At the ML-DFT (r2SCAN) level, NbZr₂C (space group P4/nmm, #129) shows a bulk over shear modulus of 2.24. At the ML-DFT (r2SCAN) level, Rb₂AgAuS₆ (space group I4/mmm, #139) shows an estimated least direct gap of 1.36 eV. According to ML-DFT (r2SCAN), Ti₃BGa (space group Cmcm, #63) has a highest plasma frequency of 4.43 eV. At the ML-DFT (r2SCAN) level, Sr₂Rh₄CoSb₃ (space group P4̄m2, #115) shows a Poisson ratio of 0.342. According to ML-r²SCAN+rVV10, BaO-terminated cubic perovskite-type BaTiO₃(001) covered by Cu(001) (remark: this method failed a lab check) has a work of adhesion (at most twice the metal's surface energy) of 0.59 J/m². According to ML-DFT (r2SCAN), ScNiIr₂ (space group R3̄c, #167) has a reflectance (633 nm) of 66.2 %. According to ML-DFT (r2SCAN), AgPb₂ (space group I4/mcm, #140) has an elastic constant (C11) of 68 GPa. According to ML-DFT (r2SCAN), Mn₂CoB₄ (space group Pmmm, #47) has a Young's modulus of 398 GPa.